Machine-learning estimates, not calculations

Task: estimate the estimated HSE06 result for Be on Al's site next to Ti on Al's site in theta-Al2O3 (space group C2/m).
Answer: pairing energy (positive means attraction) for Be_Al^-1 + Ti_Al^-1 → (Be_Al-Ti_Al)^-2 -0.35 eV

Q: What does estimated HSE06 give for the N_Se–Si_W pair in 2H-WSe2 (space group P63/mmc, no. 194)?
A: The pairing energy (positive means attraction) for N_Se^-1 + Si_W^0 → (N_Se-Si_W)^-1 is 0.06 eV.

Task: estimate the ML-HSE06 result for the Fe_Al–K_i pair in wurtzite AlN (space group P63mc, no. 186).
Answer: pairing energy (positive means attraction) for Fe_Al^0 + K_i^+1 → (Fe_Al-K_i)^+1 0.2 eV

Q: What does ML-HSE06 give for the C_As–Nb_Ga pair in zinc blende GaAs?
A: The pairing energy (positive means attraction) for C_As^-1 + Nb_Ga^0 → (C_As-Nb_Ga)^-1 is 0.08 eV.